Properties predicted by machine learning for possibly hypothetical materials

When Cd3SrLi6Sb2O12 (#2) is calculated with ML-r2SCAN, the formation energy per atom is -1.91 eV atom⁻¹.

We ran ML-PBEsol on CrNbMnB4 (#71) and found that its formation energy per atom is -0.62 eV atom⁻¹.

We ran ML-r2SCAN+rVV10 with HSE06 band edges on hexagonal Ti2InN(10-10)/cubic PbSe(100) (remark: this method failed a lab check) and found that its Schottky barrier Φ_n is -0.38 eV.

We ran ML-r2SCAN on the (0001) CrCa3N3 surface (#176) and found that its surface energy σ is 0.82 J/m2.

We ran ML-r2SCAN on amorphous silicon strontium scandium oxide (Si0.41Sr0.31Sc0.28O1.55) (remark: a learned potential made the glass) and found that its formation energy is -3.31 eV atom⁻¹.

When Ga2RuCo (#123) is calculated with ML-r2SCAN, the formation energy per atom is -0.26 eV atom⁻¹.

When amorphous hafnium silicon barium oxide (Hf0.52Si0.26Ba0.22O1.78) is calculated with ML-r2SCAN+rVV10 (remark: a learned potential made the glass), the formation energy is -3.47 eV atom⁻¹.

We ran ML-r2SCAN on SrSb2O6 (C2/m) (at 300 K) and found that its κ_L (isotopically pure) is 10.5 W/(m·K).